Approximate values from a learned model for real and hypothetical materials (not simulated directly)

## ordered BaIn3Sn0.5Ge0.5 in C2/m
ML-r2SCAN results
reflectance (λ = 633 nm): 64.9 %

## Ca2Au2Al in P4/mbm
ML-r2SCAN results
reflectance (λ = 633 nm): 67.3 %